Bi3(NO3)2 (P-1)
functional: ML-r²SCAN+rVV10 shifted to the HSE06 gap
refractive index at 589 nm: 2.51

HfTeO5 (C2/c), at 300 K
functional: ML-r2SCAN
lattice thermal conductivity (c): 11.3 W/(m K)

BaYNaTe3 (Cmcm)
functional: ML-r²SCAN+rVV10 shifted to the HSE06 gap
birefringence at long wavelengths: 0.063

Ba5SnTe6 (C2/m), K on Ba's site
functional: ML-HSE06
remark: further charges may be stable
transition level below conduction band (+1/0): 2.17 eV

MgAtI (P3m1)
functional: ML-r²SCAN shifted to the HSE06 gap + SOC
refractive index at 589 nm: 2.31

C22H24N4Pd4Tl (P-1)
functional: ML-r²SCAN+rVV10
distance to the next valence band: 0.199 eV

LaAgTe2 (P-42_1m), at 300 K
functional: ML-r²SCAN+rVV10
lattice thermal diffusivity: 0.69 mm²/s

Li8N2O (I4_1md)
functional: ML-r2SCAN
distance to the next conduction band: 1.48 eV

Sc6Fe15SiPd8 (I4/mmm)
functional: ML-r2SCAN
elastic constant (C66): 62.8 GPa

Ba2CdPb2 (Cmc2_1)
functional: ML-r²SCAN+rVV10
Young's modulus: 44.9 GPa

sodium sulfide (Fm-3m), Sr_Na defect
functional: ML-DD-RSH-CAM
remark: further charges may be stable
transition level below conduction band (+1/0): 0.32 eV

Sr6In2NCl (Fm-3m)
functional: ML-r2SCAN
colour CIELAB (L*): 65.0

Y3Rh7Pt2 (R-3m)
functional: ML-r2SCAN
colour CIELAB (L*): 84.1

LaAuIr2B (P4/mmm)
functional: ML-r2SCAN
interband ε2 (1.5 eV): 17.8

Ca4MnTiO8 (Cmmm)
functional: ML-r²SCAN+U
mean field temperature: 17.5 K

interface between Ti2Ga3 and diamond(001)
functional: ML-r²SCAN with HSE06 band edges
remark: this method failed a lab check
hole barrier: 1.36 eV